Estimates for ideal, clean interfaces

At the surrogate r²SCAN+rVV10 level, rhombohedral SnSb2Te4(0001) covered by chalcopyrite-type CuPN2(110) shows a work of separation per unit area of 0.51 J/m^2.
At the surrogate r²SCAN+rVV10 level, hexagonal LaBr3(11-20) covered by hexagonal Be(10-10) (remark: this method failed a lab check: work of separation) shows a work of separation per unit area of 0.39 J/m^2.
According to surrogate r²SCAN+rVV10, hexagonal ZrB2(11-20) covered by cubic YP(100) has a work of separation per unit area of 1.98 J/m^2.
According to surrogate r²SCAN+rVV10, Pm-3m LaCd(111) on C2/c Nb2O5(100) (remark: this method failed a lab check: work of separation) has a work of separation per unit area of 2.14 J/m^2.
At the surrogate r²SCAN+rVV10 level, cubic TiW(111) [bcc (111)] covered by tetragonal Ni3P(110) shows a work of separation per unit area of 4.27 J/m^2.
At the surrogate r²SCAN+rVV10 level, orthorhombic SrZrO3(010) covered by cubic TiN(100) (remark: this method failed a lab check: work of separation) shows a work of separation per unit area of 2.19 J/m^2.
At the surrogate r²SCAN+rVV10 level, α-Li2O(111) covered by cubic V3Ge(111) (remark: this method failed a lab check: work of separation) shows a work of separation per unit area of 1.7 J/m^2.
At the surrogate r²SCAN+rVV10 level, monoclinic BiO2(111) covered by rhombohedral PdCoO2(01-12) (remark: this method failed a lab check: work of separation) shows a work of separation per unit area of 1.87 J/m^2.
At the surrogate r²SCAN+rVV10 level, I-42m V3S(110) on P6/mmm SrPd5(0001) shows a work of separation per unit area of 3.44 J/m^2.
At the surrogate r²SCAN+rVV10 level, chalcopyrite CuBS2(101) covered by A15 W(100) (remark: this method failed a lab check: work of separation) shows a work of separation per unit area of 3.26 J/m^2.
At the surrogate r²SCAN+rVV10 level, I-42d CuAlSe2(110) on Pnma CaSnO3(001) shows a work of separation per unit area of 1.59 J/m^2.
At the surrogate r²SCAN+rVV10 level, the Ti(0001)–MoN(10−11) (δ-MoN type) interface (remark: this method has passed no lab check, and failed one on pairs that react) shows an interface separation energy of 5.39 J/m^2.
According to surrogate r²SCAN+rVV10, Pm-3m PbTiO3(100) on R-3 BiI3(01-12) has a work of separation per unit area of 0.33 J/m^2.
At the surrogate r²SCAN+rVV10 level, CuAu-type NbIr(100) covered by tetragonal TaRu(111) shows a work of separation per unit area of 6.09 J/m^2.
According to surrogate r²SCAN+rVV10, wolframite-type InNbO4(110) covered by cubic ZrB12(110) (remark: this method failed a lab check: work of separation) has a work of separation per unit area of 2.5 J/m^2.
At the surrogate r²SCAN+rVV10 level, C2/m Sr2Ru3O10(100) on C2 Ni5Ge3(110) shows a work of separation per unit area of 1.88 J/m^2.
According to surrogate r²SCAN+rVV10, hexagonal close-packed Os(10-11) covered by cubic Ta3Al2C(100) has a work of separation per unit area of 5.37 J/m^2.
At the surrogate r²SCAN+rVV10 level, β-DyH2(111) covered by monoclinic Nb6C5(11-1) shows a work of separation per unit area of 2.4 J/m^2.
At the surrogate r²SCAN+rVV10 level, cubic TiC(100) covered by hexagonal WB2(0001) shows a work of separation per unit area of 4.69 J/m^2.
At the surrogate r²SCAN+rVV10 level, MgCu2-type ZrW2(111) covered by tetragonal Mo5Si3(101) shows a work of separation per unit area of 5.54 J/m^2.
At the surrogate r²SCAN+rVV10 level, rhombohedral Sr2NI(10-14) covered by orthorhombic TiSi(001) (remark: this method failed a lab check: work of separation) shows a work of separation per unit area of 0.93 J/m^2.
At the surrogate r²SCAN+rVV10 level, the Zr(0001)–TaN(10−10) (tungsten carbide structure) interface (remark: this method has passed no lab check, and failed one on pairs that react) shows an interface separation energy of 4.1 J/m^2.
At the surrogate r²SCAN+rVV10 level, Sb(0001) on C(0001) (graphite structure) (remark: this method failed its lab check) shows an interface separation energy of 0.25 J/m^2.
According to surrogate r²SCAN+rVV10, the Ag(111)–TaN-terminated TaN(10−11) (tungsten carbide structure) interface (remark: this method has passed no lab check, and failed one on pairs that react) has an interface separation energy of 2.07 J/m^2.